Estimates for ideal, clean interfaces

film of LuRh2 (100) (Fd-3m) on Ca2Ta2O7 (100) (Fd-3m) | ML-predicted r2SCAN+rVV10 (remark: this method failed a lab check: work of separation) | work of separation: 2.52 J/m²
Li(110) on Mo2B(101) (CuAl2 structure) | ML-predicted r2SCAN+rVV10 (remark: this method has passed no lab check, and failed one on pairs that react) | work of separation: 2.29 J/m²
film of GaSe (0001) (P-6m2) on RbTbSe2 (10-11) (R-3m) | ML-predicted r2SCAN+rVV10 | work of separation: 0.19 J/m²
film of CoSn (10-10) (P6/mmm) on Rh (100) (Fm-3m) | ML-predicted r2SCAN+rVV10 | work of separation: 4.45 J/m²